Ba3Ga3NbGe2O14 (#150); ML-DFT (r2SCAN); mean κ_lat at room temperature with no phonon–isotope scattering (r2SCAN phonon BTE): 2.83 W m⁻¹ K⁻¹
Ba6Sr2Hf9Pt3O32 (#12), calculated at 300 K; ML-r2SCAN+rVV10; isotopically pure lattice thermal conductivity: 4.2 W m⁻¹ K⁻¹
K3NaMg16As12 (#166), calculated at 300 K; ML-DFT (r2SCAN); isotopically pure lattice thermal conductivity: 1.63 W m⁻¹ K⁻¹
Ba3MgO4 (#148), calculated at 300 K; ML-r2SCAN+U; isotopically pure lattice thermal conductivity: 1.49 W m⁻¹ K⁻¹
Cs3LaSb2O6 (P-3m1); ML-r2SCAN+rVV10; mean κ_lat at room temperature with no phonon–isotope scattering (r2SCAN phonon BTE): 1.98 W m⁻¹ K⁻¹
TlZnZrSe3 (Cmcm); ML-DFT (r2SCAN); mean κ_lat at room temperature with no phonon–isotope scattering (r2SCAN phonon BTE): 0.90 W m⁻¹ K⁻¹
As4O6 (#217), calculated at 300 K; ML-r2SCAN+rVV10; isotopically pure lattice thermal conductivity: 1.27 W m⁻¹ K⁻¹
CsLaS2 (R-3m), at 300 K; ML-r2SCAN+rVV10; isotopically pure lattice thermal conductivity: 3.06 W m⁻¹ K⁻¹
Ca3Hf2TiS18 (Pm), temperature: 300; ML-r2SCAN+rVV10; mean κ_lat at room temperature with no phonon–isotope scattering (r2SCAN phonon BTE): 1.39 W m⁻¹ K⁻¹
BaS2 (Pnma), at 300 K; ML-DFT (r2SCAN); isotopically pure lattice thermal conductivity: 1.92 W m⁻¹ K⁻¹
LaAlO3 (#15), calculated at 300 K; ML-DFT (r2SCAN); isotopically pure lattice thermal conductivity: 3.3 W m⁻¹ K⁻¹
Hf2CuSi2Mo2O12 (#11), calculated at 300 K; ML-r2SCAN+U; isotopically pure lattice thermal conductivity: 4.0 W m⁻¹ K⁻¹